Estimates, from a fitted model

Columns: ML-estimated shear modulus [GPa]; ML-estimated heat conductivity [W/(m K)]
Mn2Yb = 41 4.28
Sr2ZnAs2 [P63/mmc] = 29 1.52
Co0.2Fe0.8 = 78 80
Cs0.9K0.1Cl [Fm-3m, no. 225] = 7.5 0.69
Ta0.33Fe0.335Al0.3183Ga0.0168 = 90 7.2
LaRh = 20 32.6
AlRb2Ca3GeAs5 = 20 1.07
NiPtCr = 110 27.4
Mn0.98Mg0.01Ca0.0024Pt0.0076CO3 = 48 4.17
FeB2Se2Br3O7 = 14 2.37
Ni4Sb8.35Sn3.65 [Im-3] = 40 21.5
TiNbPt [Im-3m, no. 229] = 70 11.1
TeF6 = 7.7 1.91
Zr3Ge2 = 80 14.6
AlCSeTi3 = 90 10.4
CsZnF3 = 23 2.01